At the ML-r2SCAN level, the Ti3Ir(103) surface in I4/m shows an E_surf of 2.12 J/m^2.
At the ML-r2SCAN+rVV10 level, the KCa2S2Ge2N2(0001) surface in R-3m shows an E_surf of 0.50 J/m^2.